Provenance: each value below was estimated by a machine-learned model emulating the named method, and none was calculated or measured. Some random noise has been added.

[ML-predicted r2SCAN] The segregation energy (energy change on moving the dopant from inside the semiconductor to its most stable interface site) for the Li_i defect at the boundary between SiGe(001) and a film of amorphous SrO (remark: an idealized interface; a learned potential made the glass) is -1.5 eV.
We report the ML-predicted r2SCAN segregation energy (dopant energy at the best interface site minus that inside the semiconductor) for B at an interstitial site at the EuSi2 (ThSi2 type)/Si(110) interface (remark: an idealized interface) as -3.9 eV.
For the Nb_i defect at an interface site in the Ta2Ni/Si(001) stack (remark: an idealized interface), we find the ML-predicted r2SCAN interfacial segregation energy to be -2.2 eV.
The entry for B occupying one Si site at the plane of contact between YGe and Si(111) (remark: an idealized interface) records the ML-predicted r2SCAN interface segregation energy (referenced to the dopant inside the semiconductor, negative if the best interface site attracts it) as -0.7 eV.
Turning to the B_i defect at the junction of Tl and Ge(111) (remark: an idealized interface), the ML-predicted r2SCAN interfacial dopant segregation energy amounts to -1.77 eV.
ML-predicted r2SCAN | the Bi-on-Si substitution placed at the Ti3Pt5 (relaxed from COD 1522192)-on-Si(111) interface (remark: an idealized interface) | segregation energy (final minus initial energy as the dopant leaves the semiconductor interior for the best interface site) | about -1.1 eV
Checked the ML-predicted r2SCAN segregation energy (dopant energy at the best interface site minus that inside the semiconductor) for the EuSi2/SiGe(001) interface with N on the Si sublattice (remark: an idealized interface) and got about -1.49 eV.
Using ML-predicted r2SCAN, we find that the segregation energy (best interface site versus semiconductor bulk, negative values favour pile-up) for interstitial Ag at the plane of contact between YH2 and Si(001) (remark: an idealized interface) is -1.4 eV.
With exchange and correlation described by ML-predicted r2SCAN, the dopant segregation energy (best interface site relative to the semiconductor interior, negative if the interface is preferred) for a single Au interstitial where EuSi2 meets SiGe(001) (remark: an idealized interface) is about -3.0 eV.
Within ML-predicted r2SCAN, the bulk-to-interface segregation energy for the Mn interstitial at the Si3Ge(001) face beneath a layer of amorphous Ta0.8B0.2O2.3 (remark: an idealized interface; a learned potential made the glass) comes to about -0.31 eV.
Method: ML-predicted r2SCAN; property: dopant segregation energy (best interface site relative to the semiconductor interior, negative if the interface is preferred); structure: As substituting for Si at the plane of contact between amorphous Dy2O3 and SiGe(001) (remark: an idealized interface; a learned potential made the glass); value: -0.6 eV.
